Estimated by a model fitted to DFT

At the ML-predicted r2SCAN level, As on C moving with a neighbouring V_C carrying total charge +2 in SiC in F-43m (3C) shows a rate-limiting migration barrier of 6.04 eV. According to surrogate HSE06, a complex of a Sc atom occupying an Al site and a H interstitial in alpha-Al2O3 has an energy released by the reaction Sc_Al(0) + H_i(+1) → Sc_Al–H_i(+1) of 0.25 eV. According to ML-HSE06, Lu on Hf's site next to interstitial Be in monoclinic HfO2 has a binding energy of the -1 complex of 0.15 eV. At the ML-estimated HSE06 level, a complex of substitutional Mo on the Si sublattice and N in place of one O atom in zircon-type HfSiO4 shows a binding energy with pair and constituents neutral of 2.48 eV. According to ML-estimated HSE06, a Ta atom occupying an In site beside N on the P site in zinc-blende InP (remark: shallow levels aren't counted) has a +2/+1 level below the conduction band minimum of 0.58 eV. According to ML-estimated HSE06, the B_Zr-Zn_Zr complex in baddeleyite (ZrO2) has a E_B (neutral) of 1.32 eV. According to ML-predicted HSE06, the Te interstitial in charge state +1 in bulk 2H-WS2 has a migration barrier of 1.12 eV. According to ML-estimated HSE06, a single Ta atom replacing Ga adjacent to the Mg_Ga substitutional defect in wurtzite GaN has a binding energy associated with Mg_Ga(-1) + Ta_Ga(+1) → Mg_Ga–Ta_Ga(0) of 0.62 eV. According to ML-predicted HSE06, N on O moving with a neighbouring V_O in charge state +3 in Y3Al5O12 (garnet) has a rate-limiting migration barrier of 1.79 eV. At the ML-predicted r2SCAN level, the Mg interstitial [0] in Ge in Fd-3m (diamond-cubic) shows an energy barrier for diffusion (excluding formation) of 1.17 eV. At the ML-estimated HSE06 level, the nearest-neighbour configuration of an extra Na atom between lattice sites and the Li interstitial in c-BN shows a fixed-charge binding energy for Li_i(+1) + Na_i(+1) → Li_i–Na_i(+2) of -0.4 eV. According to ML-HSE06, substitutional Mg on the Al sublattice next to a Te atom occupying a N site in 2H-AlN has an energy gain upon Mg_Al(0) + Te_N(+3) → Mg_Al–Te_N(+3) of 2.19 eV.